crystal & symmetry & method & birefringence Δn at 589 nm \\
\hline
BaSr2O3 & P-3m1 & ML-r2SCAN+rVV10 shifted to the HSE06 gap & 0.0049 \\
LaPrGd2Cu2TiO10 & P2_1 & ML-r2SCAN+U shifted to the HSE06 gap & 0.179 \\
Tl4O(CO3) & P-1 & ML-r2SCAN shifted to the HSE06 gap & 0.26 \\
Ba6Hg3Br4Cl2O6 & Cm & ML-r2SCAN+rVV10 shifted to the HSE06 gap & 0.068 \\
V2(TeO4)(Te2O7) & R3 & ML-r2SCAN+U shifted to the HSE06 gap & 0.148 \\
ZrThN3H & P3m1 & ML-r2SCAN shifted to the HSE06 gap & 0.105 \\
Ba3BiSc2O8 & P-3m1 & ML-r2SCAN+U shifted to the HSE06 gap & 0.163 \\
K4U7PbO24 & P-1 & ML-r2SCAN shifted to the HSE06 gap & 0.032 \\
CsTiBr3 & C2/m & ML-r2SCAN+U+rVV10 shifted to the HSE06 gap & 0.111 \\
La3ScO6 & R-3 & ML-r2SCAN shifted to the HSE06 gap & 0.0216 \\
Mg2Si3Ge4O16 & Imma & ML-r2SCAN shifted to the HSE06 gap & 0.0146 \\
BaZr2O5 & C2/m & ML-r2SCAN shifted to the HSE06 gap & 0.028 \\
C9H6GaClN3PS3 & P-1 & ML-r2SCAN+rVV10 shifted to the HSE06 gap & 0.38 \\
P2PdTe3O12 & R-3m & ML-r2SCAN shifted to the HSE06 gap & 0.142 \\
C17H16P2O4 & P-1 & ML-r2SCAN+rVV10 shifted to the HSE06 gap & 0.229 \\
TlSc2GaF6 & R-3 & ML-r2SCAN shifted to the HSE06 gap & 0.127 \\
Sr2YAlS5 & Cmc21 & ML-r2SCAN shifted to the HSE06 gap & 0.039 \\
Rb4Ge2Sb2OS7Br2 & P1 & ML-r2SCAN shifted to the HSE06 gap & 0.26 \\
RbLiPdO3 & Cmcm & ML-r2SCAN shifted to the HSE06 gap & 0.50 \\
NaYS2 & P63/mmc & ML-r2SCAN+rVV10 shifted to the HSE06 gap & 0.135 \\
Na3AlF6 & P2_1/c & ML-r2SCAN+U shifted to the HSE06 gap & 0.0015 \\
Mg3AsO6 & P-1 & ML-r2SCAN+U shifted to the HSE06 gap & 0.41 \\
Na7Al3O8 & P-1 & ML-r2SCAN shifted to the HSE06 gap & 0.0103 \\
Li2CdSiSe4 & Pmn2_1 & ML-r2SCAN+rVV10 shifted to the HSE06 gap & 0.044 \\
BaNa2Nb6PbO19 & P-1 & ML-r2SCAN shifted to the HSE06 gap & 0.049 \\
Sr2InAlO5 & Cmc2_1 & ML-r2SCAN shifted to the HSE06 gap & 0.035 \\
K2MgMnH6 & P-3m1 & ML-r2SCAN shifted to the HSE06 gap & 0.131 \\
CaGeF4 & Amm2 & ML-r2SCAN shifted to the HSE06 gap & 0.037 \\
SrPaIrO5 & C2 & ML-r2SCAN shifted to the HSE06 gap & 0.135 \\
KAlMoO6 & P-1 & ML-r2SCAN+U shifted to the HSE06 gap & 0.113 \\
Cd7P10 & P4_2/m & ML-r2SCAN shifted to the HSE06 gap & 0.165 \\
SrGeP2 & C2/c & ML-r2SCAN shifted to the HSE06 gap & 0.202 \\